Estimated by a model fitted to DFT

At the ML-predicted r²SCAN+rVV10 level, KTaO3 (110) on a Si (100) substrate shows a work of separation of 2.01 J/m².
At the ML-predicted r²SCAN+rVV10 level, SiS2 (100) on a La4Ti3O12 (01-12) substrate shows a work of separation of 0.25 J/m².
At the ML-predicted r²SCAN+rVV10 level, CuSe2 (010) on a Nb5Te4 (110) substrate shows a work of separation of 0.67 J/m².
At the ML-predicted r²SCAN+rVV10 level, Pm-3m YPt3(100) on I41md NbP(001) shows a work of separation of 4.75 J/m².
According to ML-predicted r²SCAN+rVV10, CoSi (111) on a ScPt3 (111) substrate has a work of separation of 3.66 J/m².
According to ML-predicted r²SCAN+rVV10, V(110) on B-ended YB2(0001) (aluminium diboride structure) (remark: this method has passed no lab check, and failed one on pairs that react) has a work of separation of 7.02 J/m².
At the ML-predicted r²SCAN+rVV10 level, R-3m As(0001) on R-3 YI3(0001) (remark: this method failed a lab check: work of separation) shows a work of separation of 0.22 J/m².
At the ML-predicted r²SCAN+rVV10 level, P63/mmc PtSb(10-10) on Ibam Ba2ZnBi2(110) (remark: this method failed a lab check: work of separation) shows a work of separation of 0.85 J/m².
According to ML-predicted r²SCAN+rVV10, Cu (111) on a SrPd5 (0001) substrate has a work of separation of 3.39 J/m².
At the ML-predicted r²SCAN+rVV10 level, HgCdO2 (11-1) on a cubic C (110) substrate shows a work of separation of 1.76 J/m².
According to ML-predicted r²SCAN+rVV10, WB2 (0001) on a Sr3SnO (100) substrate has a work of separation of 2.21 J/m².
At the ML-predicted r²SCAN+rVV10 level, the interface between Cu (111) and Li2O (111) (antifluorite structure) (remark: this method failed a lab check: a work of adhesion's change between two substrates) shows a work of separation of 0.63 J/m².
According to ML-predicted r²SCAN+rVV10, LaLuO3 (100) on a BaSnO3 (110) substrate has a work of separation of 2.98 J/m².
At the ML-predicted r²SCAN+rVV10 level, P6/mmm NdGa2(10-11) on I-42d ZnCN2(100) (remark: this method failed a lab check: work of separation) shows a work of separation of 1.12 J/m².
At the ML-predicted r²SCAN+rVV10 level, Pt (111) on a SrSn2As2 (0001) substrate shows a work of separation of 2.17 J/m².
At the ML-predicted r²SCAN+rVV10 level, Cu2GeTe3 (121) on a RuAl2 (111) substrate (remark: this method failed a lab check: work of separation) shows a work of separation of 1.7 J/m².
According to ML-predicted r²SCAN+rVV10, Co2FeGa (111) on a TaS2 (0001) substrate has a work of separation of 2.38 J/m².
At the ML-predicted r²SCAN+rVV10 level, Pnnm InS(100) on P-4m2 Si3Ge(110) [diamond structure (100)] shows a work of separation of 0.94 J/m².
At the ML-predicted r²SCAN+rVV10 level, Bi2O2Se (101) on an Ag2BaSnS4 (001) substrate shows a work of separation of 0.38 J/m².
According to ML-predicted r²SCAN+rVV10, CrB (111) on an Y5Ge3 (10-10) substrate has a work of separation of 3.18 J/m².
According to ML-predicted r²SCAN+rVV10, Imma BaAg2(011) on I41/amd TiO2(101) (remark: this method failed a lab check: work of separation) has a work of separation of 1.03 J/m².
At the ML-predicted r²SCAN+rVV10 level, Cmcm ScGe2(010) on I4/mcm RbN3(001) (remark: this method failed a lab check: work of separation) shows a work of separation of 0.91 J/m².
At the ML-predicted r²SCAN+rVV10 level, ScSi (010) on a Ba2HfS4 (110) substrate (remark: this method failed a lab check: work of separation) shows a work of separation of 1.07 J/m².
According to ML-predicted r²SCAN+rVV10, Au (100) on a NaErS2 (10-14) substrate (remark: this method failed a lab check: work of separation) has a work of separation of 0.96 J/m².
According to ML-predicted r²SCAN+rVV10, Hf (10-10) on a Ta2Te3 (20-1) substrate has a work of separation of 1.67 J/m².
At the ML-predicted r²SCAN+rVV10 level, Nb3Se4 (11-20) on a SrPd5 (10-10) substrate shows a work of separation of 1.81 J/m².
According to ML-predicted r²SCAN+rVV10, Ba5Nb4O15 (0001) on a LiCoO2 (0001) substrate has a work of separation of 2.02 J/m².
At the ML-predicted r²SCAN+rVV10 level, GdVO4 (100) on a Tm2O2S (0001) substrate shows a work of separation of 1.17 J/m².
At the ML-predicted r²SCAN+rVV10 level, NbGe2 (10-11) on a NiSb (10-10) substrate shows a work of separation of 1.93 J/m².
At the ML-predicted r²SCAN+rVV10 level, MgB2 (10-10) on a NaCl (100) substrate (remark: this method failed a lab check: work of separation) shows a work of separation of 0.56 J/m².
According to ML-predicted r²SCAN+rVV10, TiAlN2 (001) [rock salt (100)] on a Sc3InN (100) substrate has a work of separation of 2.27 J/m².
At the ML-predicted r²SCAN+rVV10 level, TiRe (110) on a BaSnF6 (01-12) substrate (remark: this method failed a lab check: work of separation) shows a work of separation of 1.38 J/m².